| Compound | Functional | Remark | Formation energy [eV/atom] |
|---|---|---|---|
| amorphous Al40La30B18Si12 oxide | ML-r2SCAN+rVV10 | a learned potential made the glass | -3.28 |